| Crystal | Symmetry | System | Functional | Remark | Result |
|---|---|---|---|---|---|
| non-crystalline Hf30Al12.2O16.8N41 | - | - | ML-r2SCAN meta-GGA | a learned potential made the glass | static dielectric constant 22 |
| SnNiSe2 | P21/c | - | ML-GW (G0W0 from r2SCAN) | - | estimated band gap 0.6 eV |
| Ca2HgF6 | P42/mnm | - | ML-r2SCAN meta-GGA | without LO-TO splitting | top optical phonon 468 cm⁻¹ |
| Na2CdS2 | Ibam | neutral Cd vacancy, Cd-rich | ML-r2SCAN meta-GGA | - | defect formation energy 3.1 eV |